Surrogate-model predictions

- CuAu-I ordered In₀.₅Ga₀.₅As [P-4m2], Ba–Ca defect pair (Ba_Ga–Ca_Ga), compositionally ordered alloy: surrogate DFT-HSE06 binding energy (positive if they attract) (between neutral defects) 0.58 eV
- baddeleyite-type HfO₂, N–Sc defect pair (N_O–Sc_Hf): estimated DFT-HSE06 binding energy (positive if they attract) (Fermi level at mid-gap) -0.4 eV
- AlN, Zn–Ni defect pair (Zn_Al–Niᵢ): ML-predicted DFT-HSE06 binding energy (positive if they attract) (Zn_Al(-1) + Ni_i(0) → Zn_Al–Ni_i(-1)) 0.33 eV
- beta-Si₃N₄, As–O defect pair (As_Si–O_N): ML-estimated DFT-HSE06 binding energy (positive if they attract) (As_Si(+1) + O_N(+1) → As_Si–O_N(+2)) -1.1 eV
- rhombohedral LaAlO₃, Si–Cl defect pair (Si_Al–Clᵢ): estimated DFT-HSE06 binding energy (positive if they attract) (Si_Al(+1) + Cl_i(0) → Si_Al–Cl_i(+1)) 0.18 eV
- GaSb, Ta–W defect pair (Ta_Ga–W_Ga): ML-estimated DFT-HSE06 binding energy (positive if they attract) (Ta_Ga(0) + W_Ga(-1) → Ta_Ga–W_Ga(-1)) 0.13 eV
- zinc-blende ZnS [F-43m], O on S's site next to Sc on Zn's site: ML-predicted DFT-HSE06 binding energy (positive if they attract) (O_S(0) + Sc_Zn(-1) → O_S–Sc_Zn(-1)) 0.61 eV
- InP, C–Sb defect pair (C_P–Sb_In): ML-estimated DFT-HSE06 binding energy (positive if they attract) (Fermi level at mid-gap) 0.88 eV
- diamond (C), Ge–O defect pair (Ge_C–Oᵢ): ML-predicted DFT-HSE06 binding energy (positive if they attract) (Fermi level at mid-gap) 0.03 eV
- diamond-cubic Ge [Fd-3m], Be on Ge's site next to interstitial H: ML-predicted DFT-HSE06 binding energy (positive if they attract) (Fermi level at mid-gap) 1.12 eV
- GaAs, Te–Na defect pair (Te_As–Naᵢ): ML-DFT-HSE06 binding energy (positive if they attract) (Te_As(+1) + Na_i(+1) + 2 e⁻ → Te_As–Na_i(0)) -0.14 eV
- Si2N2O [Cmc21], C on N's site next to interstitial K: surrogate DFT-HSE06 binding energy (positive if they attract) (C_N(-1) + K_i(+1) → C_N–K_i(0)) 1.19 eV
- BN [F-43m], complex formed by a Be dopant on a B site and vanadium in an interstitial position: ML-predicted DFT-HSE06 binding energy (positive if they attract) (Be_B(-1) + vanadium_i(0) → Be_B–vanadium_i(-1)) 0.59 eV
- ordered Hf₀.₅Zr₀.₅O₂ [Pc], B–O defect pair (B_Hf–O_Hf), compositionally ordered alloy: surrogate DFT-HSE06 binding energy (positive if they attract) (B_Hf(-1) + O_Hf(-4) → B_Hf–O_Hf(-5)) 0.44 eV
- α-Al₂O₃ [R-3c], Cu–Ni defect pair (Cuᵢ–Niᵢ): surrogate DFT-HSE06 binding energy (positive if they attract) (Cu_i(-1) + Ni_i(0) → Cu_i–Ni_i(-1)) 1.11 eV
- monoclinic ZrO₂ [P2₁/c], Ga–Cu defect pair (Ga_Zr–Cuᵢ): surrogate DFT-HSE06 binding energy (positive if they attract) (between neutral defects) 4.77 eV
- cubic boron monoarsenide, defect pair of a Br-on-As substitution and a F-on-As substitution: estimated DFT-HSE06 binding energy (positive if they attract) (Br_As(0) + F_As(0) → Br_As–F_As(0)) 1.65 eV
- MgO, C–O defect pair (C_Mg–O_Mg): ML-DFT-HSE06 binding energy (positive if they attract) (Fermi level at mid-gap) 2.07 eV
- 2H-MoS₂, Li–Ni defect pair (Liᵢ–Niᵢ): estimated DFT-HSE06 binding energy (positive if they attract) (Li_i(+1) + Ni_i(+1) → Li_i–Ni_i(+2)) -0.44 eV
- rutile TiO2 [P42/mnm], Ag on Ti's site next to Zr on Ti's site: surrogate DFT-HSE06 binding energy (positive if they attract) (Ag_Ti(-1) + Zr_Ti(0) → Ag_Ti–Zr_Ti(-1)) -0.01 eV
- ZnO, Ag–vacancy defect pair (Ag_Zn–V_Zn): surrogate DFT-HSE06 binding energy (positive if they attract) (Ag_Zn(-1) + v_Zn(-2) → Ag_Zn–v_Zn(-3)) -0.77 eV
- CaF2 [Fm-3m], Mn on Ca's site next to interstitial Mn: ML-DFT-HSE06 binding energy (positive if they attract) (Mn_Ca(0) + Mn_i(0) → Mn_Ca–Mn_i(0)) 1.53 eV
- Si, complex formed by a substitutional As dopant and vanadium in an interstitial position: ML-DFT-HSE06 binding energy (positive if they attract) (As_Si(+1) + vanadium_i(0) + e⁻ → As_Si–vanadium_i(0)) 0.49 eV
- bixbyite Sc₂O₃, Ta–Li defect pair (Ta_Sc–Liᵢ): ML-DFT-HSE06 binding energy (positive if they attract) (Ta_Sc(0) + Li_i(-1) → Ta_Sc–Li_i(-1)) 0.89 eV
- beta-Ga₂O₃, Se–Zn defect pair (Se_O–Zn_Ga): surrogate DFT-HSE06 binding energy (positive if they attract) (Se_O(+4) + Zn_Ga(+1) → Se_O–Zn_Ga(+5)) 2.87 eV
- c-In₂O₃, C–Cl defect pair (C_O–Cl_O): ML-predicted DFT-HSE06 binding energy (positive if they attract) (Fermi level at the conduction band's bottom) 0.11 eV
- rutile GeO₂ [P4₂/mnm], Si–Te defect pair (Si_Ge–Te_O): surrogate DFT-HSE06 binding energy (positive if they attract) (Si_Ge(0) + Te_O(+2) → Si_Ge–Te_O(+2)) 0.34 eV
- CdTe, Ca–F defect pair (Ca_Cd–F_Te): ML-predicted DFT-HSE06 binding energy (positive if they attract) (Ca_Cd(0) + F_Te(-1) → Ca_Cd–F_Te(-1)) 0.63 eV
- 4H-SiC [P63mc], Sc on Si's site next to interstitial N: ML-estimated DFT-HSE06 binding energy (positive if they attract) (Sc_Si(-1) + N_i(-1) → Sc_Si–N_i(-2)) 0.16 eV
- tetragonal SrTiO₃ [I4/mcm], Cl–Sr defect pair (Cl_O–Srᵢ): ML-predicted DFT-HSE06 binding energy (positive if they attract) (Fermi level at mid-gap) -0.22 eV
- GaN, Ge–Hf defect pair (Ge_Ga–Hf_Ga): surrogate DFT-HSE06 binding energy (positive if they attract) (between neutral defects) -0.43 eV
- rutile SnO2 [P42/mnm], K on Sn's site next to Nb on Sn's site: estimated DFT-HSE06 binding energy (positive if they attract) (Fermi level at the conduction band's bottom) 1.72 eV